These notes report only estimates from a machine-learned model of what the named methods would give, not calculations or measurements. Some random noise has been added.

Modelling a film of W(110) on ThO2(111) (fluorite structure) with 6.5e14 Mg atoms per square centimetre at the interface (remark: not checked against measurements) with ML-r2SCAN, one finds that the relaxed separation energy per unit area is 1.21 J/m2.
This section concerns an interface holding an amount of B equivalent to 1.67 ML between La(001) and β-YF3-type YF3(010) (remark: this method failed a lab check: a work of adhesion's change between two substrates), whose relaxed separation work in ML-r2SCAN+rVV10 is 0.92 J/m².
Our ML-r2SCAN estimate of the impurity-modified work of separation for Nb(110) in contact with ilmenite-type MgTiO3(10-14) across an interface containing 0.89 ML of S (remark: not checked against measurements) is about 0.27 J/m2.
The ML-r2SCAN+rVV10 data give the work of adhesion (energy per area to part the interface into relaxed surfaces, leaving the impurity where the energy is lower) for Pt(111) in contact with CeO2(111) (fluorite structure) across an interface containing an amount of F equivalent to 0.85 ML (remark: this method failed a lab check: a work of adhesion's change between two substrates) as 1.58 J/m2.
ML-r2SCAN predicts the impurity-modified work of separation for a film of Ir(001) on Na2O(111) (antifluorite structure) with 2.9 O atoms per square nanometre at the interface (remark: not checked against measurements) to be 0.6 J/m².
At the ML-r2SCAN level, the work of separation (relaxed separated slabs minus the joined interface, per unit area, with the impurity on its preferred side) for Os(0001) deposited over 1/3 ML of B on ε-TaN-type TaN(10-11) (remark: not checked against measurements) is 3.04 J/m².
Turning to the Ru(0001)/anti-CdI2-type Ta2C(01-12) interface with H at a coverage of 3/4 ML (remark: this method has passed no lab check, and failed one on pairs that react), the ML-r2SCAN+rVV10 interfacial work of separation amounts to 2.9 J/m2.
For Co(0001) deposited over 1.5e15 atoms/cm² of Cl on MgWO4(010) (wolframite structure) (remark: this method failed a lab check: a work of adhesion's change between two substrates), ML-r2SCAN+rVV10 gives the work of adhesion (energy per area to part the interface into relaxed surfaces, leaving the impurity where the energy is lower) as 0.4 J/m2.
Next is the Fe(110)/Zr-ended aluminium diboride-type ZrB2(0001) junction incorporating 0.67 ML of Cl (remark: this method has passed no lab check, and failed one on pairs that react), where ML-r2SCAN+rVV10 puts the relaxed work of adhesion at about 0.6 J/m².
The work of separation (relaxed separated slabs minus the joined interface, per unit area, with the impurity on its preferred side) obtained with ML-r2SCAN for the Rh(001)-on-ThO2(111) (fluorite structure) interface carrying 4.6e14 F atoms per square centimetre (remark: not checked against measurements) is 1.09 J/m².
The entry for the interface between Cd(0001) and B-ended aluminium diboride-type NbB2(0001) containing S at 5.2 atoms per nm² (remark: not checked against measurements) records the ML-r2SCAN relaxed separation energy per unit area as 0.4 J/m2.
